Compound & Functional & Remark & Work of separation [J/m²] \\
\hline
interface between TiN (001) and WO$_{2}$ (111) & ML-r²SCAN+rVV10 & this method failed a lab check & 1.72 \\
Ni(111) on Al-ended Ti3AlC2(0001) (312 MAX structure) & ML-r²SCAN+rVV10 & this method failed a lab check & 4.25 \\